Approximate values: calculated results with some random noise added.

With the approximate r2SCAN functional, the energy difference (Ga site in the 3rd atomic plane of GaAs minus main interface site) for the Ge-on-Al or Ge-on-Ga substitutional defect at the interface of Al<sub>0.25</sub>Ga<sub>0.75</sub>As on (001) GaAs (1.56×10¹⁴/cm²) works out to 0.04 eV.
Within approximate HSE06, the E<sub>rel</sub> (Ga site, In<sub>0.5</sub>Ga<sub>0.5</sub>As interior, main interface site = 0) for the Mg-on-Ga or Mg-on-In substitutional defect at the interface of In<sub>0.5</sub>Ga<sub>0.5</sub>As on (001) InP (1.43×10¹⁴/cm²) comes to -0.1 eV.
According to approximate HSE06, the energy with respect to the main interfacial site when replacing germanium in the first atomic layer of Si<sub>0.75</sub>Ge<sub>0.25</sub> for Te replacing Ge or Si at the interface between Si<sub>0.75</sub>Ge<sub>0.25</sub> and the Si(110) substrate (1.19×10¹⁴/cm²) (remark: the alloy is an ordered stand-in) equals 0.00 eV.
Question: For the O-on-As or O-on-P substitutional defect at the interface of In<sub>0.5</sub>Ga<sub>0.5</sub>As on (001) InP (1.43×10¹⁴/cm²), what is the E<sub>rel</sub> (P site, InP interior, main interface site = 0) in approximate HSE06? Answer: -0.01 eV.
The approximate r2SCAN data give the E<sub>rel</sub> (As site, AlAs interior, main interface site = 0) for bismuth occupying the arsenic site at the boundary between the AlAs layer and the underlying GaAs(001) (1.56×10¹⁴/cm²) as about 0.43 eV.
Evaluating the energy difference ΔE when replacing N in the fourth GaN atomic layer, measured from the main interface site for Sb in place of N at the interface of In0.25Ga0.75N on GaN(0001) (2.85×10¹⁴ per cm²) with approximate r2SCAN gives about 0.6 eV.
Question: For Bi replacing Ge or Si at the interface between Si<sub>0.75</sub>Ge<sub>0.25</sub> and the Si(001) substrate (1.69×10¹⁴/cm²) (remark: the alloy is an ordered stand-in), what is the E<sub>rel</sub> (Ge site, Si<sub>0.75</sub>Ge<sub>0.25</sub> interior, main interface site = 0) in approximate HSE06? Answer: about 0.05 eV.
For the substitutional impurity energy in the bulk of the germanium, referenced to the principal interfacial site for Ge on (001)-oriented Si<sub>0.25</sub>Ge<sub>0.75</sub> with Mg occupying Ge or Si lattice sites at the interface (1.59×10¹⁴/cm²) (remark: the alloy is an ordered stand-in), the approximate HSE06 value is about -0.03 eV.
According to approximate r2SCAN, the E<sub>rel</sub> (P site, InP interior, main interface site = 0) for the N-on-As or N-on-P substitutional defect at the interface of In<sub>0.5</sub>Al<sub>0.5</sub>As on (001) InP (1.43×10¹⁴/cm²) equals about 0.32 eV.
Density functional theory with approximate r2SCAN puts the energy for Ga-site substitution in the second GaAs atomic layer with respect to the main interfacial site for the Fe-on-Al or Fe-on-Ga substitutional defect at the interface of AlAs on (001) GaAs (1.56×10¹⁴/cm²) at about -0.02 eV.
This section concerns the Se-on-As or Se-on-P substitutional defect at the interface of In<sub>0.5</sub>Ga<sub>0.5</sub>As on (001) InP (1.43×10¹⁴/cm²), whose E<sub>rel</sub> (P site, InP interior, main interface site = 0) in approximate HSE06 is 0.08 eV.
